{"compound": "amorphous Si84Hf16 oxynitride with 86% N", "method": "ML-r2SCAN+rVV10", "remark": "a learned potential made the glass", "mass per unit volume [g/cc]": 4.22}
{"compound": "In2N3Y", "space_group": "No. 164", "system": "carbon substituting for nitrogen (C(N))", "method": "an ML model of the study of a defect (r2SCAN, against HSE06's band edges)", "remark": "further charges may be stable", "E_form (mid-gap Fermi level, growth conditions favoring the defect) [eV]": 3.11}
{"compound": "amorphous ZrO2 with a crystalline Si3HfC4 overlayer", "method": "ML-DFT-r2SCAN", "remark": "a learned potential made the glass", "W_sep (unrelaxed) [J m⁻²]": 2.55}
{"compound": "FGdS(10-10) slab", "space_group": "No. 194", "method": "ML-r2SCAN+rVV10", "valence band maximum below the vacuum level [eV]": 6.37}
{"compound": "amorphous As28Ge20Si14S38", "method": "ML-DFT-HSE06", "remark": "a learned potential made the glass", "estimated electronic gap not counting tail states [eV]": 2.14}
{"compound": "Ag2MnO6Te", "space_group": "No. 146", "method": "ML-r2SCAN+U", "remark": "without LO-TO splitting", "ω_max(Γ) [cm⁻¹]": 664}
{"compound": "CrFeGe4Se4Te", "space_group": "No. 107", "method": "ML-r2SCAN+rVV10", "bare plasma frequency ω_pl [eV]": 1.38}
{"compound": "La4O7Se3Si2", "space_group": "No. 141", "system": "manganese substituting for lanthanum (Mn(La))", "method": "ML-r2SCAN with HSE06 band edges", "remark": "further charges may be stable", "(+/0) defect level above the top of the valence band [eV]": 0.27}
{"compound": "Ni", "space_group": "No. 194", "system": "dilute Cr impurity", "method": "ML-DFT-r2SCAN", "solution enthalpy referenced to the pure solute element [eV]": 0.05}
{"compound": "Ba3Mn2ZnSe6", "space_group": "Pnma", "method": "ML-r2SCAN+rVV10", "shear modulus [GPa]": 22.1}
{"compound": "Hf2Ir6Ni3RhSi2", "space_group": "No. 127", "method": "ML-DFT-r2SCAN", "bare plasma frequency ω_pl [eV]": 2.81}
{"compound": "bilayer Pt2SbTe2", "method": "ML-r2SCAN+rVV10", "remark": "this method failed a lab check", "interfacial work of separation [J m⁻²]": 0.559}
{"compound": "Be2O5Zn3", "space_group": "No. 4", "method": "ML-DFT-r2SCAN", "formation energy from the elements [eV/atom]": -2.14}
{"compound": "GeNaO5V", "space_group": "No. 15", "method": "ML-DFT-r2SCAN", "bulk modulus B_0 [GPa]": 92}
{"compound": "CNbY2(0001) slab", "space_group": "No. 194", "method": "ML-DFT-r2SCAN", "ΔE_O* (r2SCAN) [eV]": -3.66}
{"compound": "BeN4Zr5", "space_group": "No. 12", "method": "ML-DFT-r2SCAN", "room-temperature resistivity [μΩ cm]": 55}
{"compound": "interface between Ti2Cu3 and Si (001)", "method": "ML-r2SCAN with HSE06 band edges", "remark": "this method failed a lab check", "electron Schottky barrier [eV]": 0.34}
{"compound": "a-In28Ge32Te40", "method": "ML-r2SCAN with HSE06's shift", "remark": "a learned potential made the glass; this method failed a lab check", "estimated Tauc-plot optical bandgap [eV]": 0.27}
{"compound": "C5H5FO3S", "space_group": "No. 14", "method": "ML-r2SCAN+rVV10", "estimated energy gap [eV]": 4.11}
{"compound": "Ag", "space_group": "No. 194", "system": "dilute Ba impurity", "method": "ML-DFT-r2SCAN", "solution enthalpy referenced to the pure solute element [eV]": 0.87}
{"compound": "ZnSbO3", "space_group": "P-1", "method": "ML-DFT-r2SCAN", "remark": "without LO-TO splitting", "ω_max(Γ) [cm⁻¹]": 718}
{"compound": "ordered Sn0.75Ge0.25O2", "space_group": "No. 71", "system": "chromium substituting for tin (Cr(Sn))", "method": "ML-DD-RSH-CAM", "remark": "further charges may be stable", "(+/0) defect level above the top of the valence band [eV]": 0.80}
{"compound": "interface between ZrRu2 and SiGe (110)", "method": "ML-r2SCAN with HSE06 band edges", "remark": "this method failed a lab check", "electron Schottky barrier [eV]": 0.58}
{"compound": "a-Hf0.91Zr0.09O0.979N0.68", "method": "ML-r2SCAN+rVV10", "remark": "a learned potential made the glass", "formation energy relative to the pure elements [eV/atom]": -2.86}
{"compound": "GeS2", "space_group": "No. 122", "system": "copper interstitial (Cu(i))", "method": "an ML model of the study of a defect (r2SCAN, against HSE06's band edges)", "remark": "further charges may be stable", "E_form (mid-gap Fermi level, growth conditions favoring the defect) [eV]": 0.84}
{"compound": "amorphous Al2O3 with an AuIr overlayer, with 2 interfacial O atoms per nm²", "method": "ML-DFT-r2SCAN", "remark": "a learned potential made the glass", "W_sep (unrelaxed) [J m⁻²]": 1.46}
{"compound": "Cu3Ni4(110) slab", "space_group": "No. 230", "method": "ML-DFT-r2SCAN", "γ_surf [J m⁻²]": 2.12}
{"compound": "Ba3La2O6", "space_group": "No. 139", "system": "lanthanum-on-barium antisite (La(Ba))", "method": "ML-DFT-HSE06", "remark": "further charges may be stable", "(+/0) defect level above the top of the valence band [eV]": 3.68}
{"compound": "Ba3Zr2In6SnO17", "space_group": "P1", "method": "ML-r2SCAN+rVV10", "bulk modulus B_0 [GPa]": 131}
{"compound": "junction between InxAl1−xP (x = 0.9375) and AlxGa1−xSb (x = 0.25) on a (110) InAs substrate", "method": "ML-HSE06 + SOC", "remark": "this method failed a lab check", "conduction-band offset (second layer minus the first layer) [eV]": 0.81}
{"compound": "CaPt4Sn", "space_group": "No. 216", "method": "ML-DFT-r2SCAN", "estimated energy gap [eV]": 0.00}
{"compound": "NaI", "space_group": "P63mc", "system": "(11-20) surface", "method": "ML-DFT-r2SCAN", "valence band maximum below the vacuum level [eV]": 6.56}